Calculated results with some random noise added

4H-SiC, 1NN complex of the F-on-C substitution with the As-on-Si substitution | approximate HSE06 (remark: at or just beyond a band edge in HSE06) | thermodynamic 0/-1 level above the valence band: 3.45 eV
monoclinic HfO2, C at an O site next to C in place of one O atom | approximate HSE06 (remark: C_O–C_O(+8) may not be converged; C_O–C_O(+6) may not be converged; the host may rearrange around C_O–C_O(+8); a level of C_O–C_O may be missing) | transition level above valence band (+8/+6): 0.65 eV
antiferrodistortive SrTiO3, Mg substituting for Ti as a nearest neighbour of the F-on-O substitution | approximate HSE06 (remark: sensitive to the host's soft mode; the perfect host can distort, which the reference lacks; the host may rearrange around F_O–Mg_Ti(+1)) | energy of the +1/-1 transition above the valence band top: 0.15 eV
alpha-quartz GeO2, single H interstitial as a nearest neighbour of F occupying one O site | approximate HSE06 | ε(+2/0) above the valence band maximum: 3.38 eV